Estimated by a model fitted to DFT

- InGaZnO4 (P2/m), Sr on Zn's site next to Sr on Zn's site, an ordered alloy: estimated DFT-HSE06 binding energy (positive if they attract) (between neutral defects) 0.02 eV
- HfO₄Zr (Pc), yttrium–selenium defect pair (Y_Zr–Se_O), modeled as an ordered alloy: surrogate DFT-HSE06 binding energy (positive if they attract) (Se_O(+6) + Y_Zr(-1) → Se_O–Y_Zr(+5)) 1.22 eV
- m-HfO₂, fluorine–lanthanum defect pair (Fᵢ–La_Hf): surrogate DFT-HSE06 binding energy (positive if they attract) (Fermi level at the conduction band's bottom) 0.43 eV
- CdTe, fluorine–indium defect pair (Fᵢ–In_Cd): estimated DFT-HSE06 binding energy (positive if they attract) (between neutral defects) 1.74 eV
- hexagonal La2O3 (P-3m1), F on O's site next to Zr on La's site: surrogate DFT-HSE06 binding energy (positive if they attract) (between neutral defects) 0.58 eV
- bixbyite In₂O₃ (Ia3̄), zirconium–beryllium defect pair (Zr_In–Be_In): ML-DFT-HSE06 binding energy (positive if they attract) (Be_In(+1) + Zr_In(+1) → Be_In–Zr_In(+2)) -0.06 eV
- monoclinic O₂Zr, yttrium–phosphorus defect pair (Y_Zr–P_Zr): ML-predicted DFT-HSE06 binding energy (positive if they attract) (P_Zr(-1) + Y_Zr(-1) → P_Zr–Y_Zr(-2)) 0.08 eV
- alpha-Al2O3 (R-3c), Re on Al's site next to a vacancy of Al: ML-DFT-HSE06 binding energy (positive if they attract) (between neutral defects) 7.66 eV
- romarchite (OSn), sulfur–carbon defect pair (S_O–C_Sn): ML-estimated DFT-HSE06 binding energy (positive if they attract) (Fermi level at the valence band's top) 0.94 eV
- 4H-CSi (P6₃mc), indium–carbon defect pair (In_Si–C_Si): ML-DFT-HSE06 binding energy (positive if they attract) (C_Si(0) + In_Si(-1) → C_Si–In_Si(-1)) 0.2 eV
- zinc-blende GaAs (F-43m), P on As's site next to Sn on Ga's site: ML-DFT-HSE06 binding energy (positive if they attract) (Fermi level at the conduction band's bottom) 0.01 eV
- hafnon (HfO₄Si), silicon–arsenic defect pair (Si_Hf–As_Hf): estimated DFT-HSE06 binding energy (positive if they attract) (between neutral defects) 0.45 eV